Machine-learning estimates, not calculations

{"formula": "bixbyite In2O3", "case": "nearest-neighbour pair of a single Ti atom replacing In and one N atom in place of a host O atom", "xc": "surrogate HSE06", "remark": "shallow levels aren't counted", "E(+5/+4) − E_VBM [eV]": 0.61}
{"formula": "wurtzite GaN", "sg": "P63mc", "case": "barium on the gallium site next to tin on the gallium site", "xc": "estimated HSE06", "remark": "shallow levels aren't counted", "thermodynamic +2/+1 level above the valence band [eV]": 0.22}
{"formula": "monoclinic HfO2", "case": "complex of interstitial Fe and an extra, interstitial H atom", "xc": "ML-predicted HSE06", "remark": "shallow levels aren't counted", "transition level above valence band (+4/+3) [eV]": 1.55}
{"formula": "θ-Al2O3", "sg": "C2/m", "case": "first-neighbour pair formed by the Cu_Al substitutional defect and the As_O substitutional defect", "xc": "ML-estimated HSE06", "remark": "shallow levels aren't counted", "energy of the 0/-1 transition above the valence band top [eV]": 2.9}
{"formula": "Hf0.5Zr0.5O2 in hafnia's polar orthorhombic form, with Hf and Zr in alternate (001) planes", "case": "oxygen interstitial beside interstitial sodium", "xc": "surrogate HSE06", "remark": "shallow levels aren't counted", "(+1/-1) level measured from the valence band maximum [eV]": 2.05}
{"formula": "α-quartz SiO2", "case": "As on O's site next to Te on O's site", "xc": "ML-predicted HSE06", "remark": "shallow levels aren't counted", "ε(+1/0) above the valence band maximum [eV]": 3.43}
{"formula": "silicon", "case": "Ag on the Si site paired with a Co atom at an interstitial site", "xc": "ML-predicted HSE06", "remark": "shallow levels aren't counted", "transition level for 0/-1 relative to the VBM [eV]": 0.8}
{"formula": "w-AlN", "case": "Mn_Al-Sb_Al complex", "xc": "estimated HSE06", "remark": "shallow levels aren't counted", "+1/0 level, VBM-referenced [eV]": 3.99}
{"formula": "InGaZnO4", "sg": "P2/m", "case": "complex of one Sr atom in place of a host Ga atom and N on the O sublattice at nearest-neighbour separation, an ordered alloy", "xc": "ML-predicted HSE06", "remark": "shallow levels aren't counted", "(-1/-2) level measured from the valence band maximum [eV]": 2.77}
{"formula": "4H-SiC", "case": "F_C-Co_i pair", "xc": "estimated HSE06", "remark": "shallow levels aren't counted", "ε(+4/+3) referenced to the valence band edge [eV]": 0.12}
{"formula": "2H-WS2", "sg": "P63/mmc", "case": "1NN complex of one Re atom in place of a host W atom with Ga at a site normally held by S", "xc": "surrogate HSE06", "remark": "shallow levels aren't counted", "E(+1/0) − E_VBM [eV]": 0.23}